Values estimated by a neural network for possibly hypothetical materials:

formula; functional; remark; ideal work of separation [J m-2]
tetragonal Sn(110) on tetragonal LaCuOS(001); ML-r2SCAN+rVV10; this method failed a lab check; 1.24
cubic Cu3TaTe4(100) on cubic HfN(100), fit 2; ML-r2SCAN+rVV10; this method failed a lab check; 1.27
orthorhombic Co2Si(100) on cubic CeO2(110); ML-r2SCAN+rVV10; this method failed a lab check; 2.74
hexagonal Dy(0001) on cubic ScB12(111); ML-r2SCAN+rVV10; this method failed a lab check; 5.38
C2/c Pd5B2(100) on Cmcm Y3Sn4(001); ML-r2SCAN+rVV10; this method failed a lab check; 2.91
tetragonal Mo2B(101) on orthorhombic GeF2(011); ML-r2SCAN+rVV10; this method failed a lab check; 1.77
cubic LuMg(110) on cubic SrZrO3(100); ML-r2SCAN+rVV10; this method failed a lab check; 1.77
cubic Li2AgSb(110) on monoclinic Al2O3(100); ML-r2SCAN+rVV10; this method failed a lab check; 0.50
tetragonal TaP(001) on tetragonal ZnP2(001); ML-r2SCAN+rVV10; this method failed a lab check; 2.79
orthorhombic Ni2Si(101) on cubic ScAuSn(110); ML-r2SCAN+rVV10; this method failed a lab check; 2.86
Aem2 Bi2TeO5(100) on R-3m KNdTe2(10-14); ML-r2SCAN+rVV10; this method failed a lab check; 0.51
cubic Cr3Si(110) on hexagonal NbN(10-11); ML-r2SCAN+rVV10; this method failed a lab check; 4.93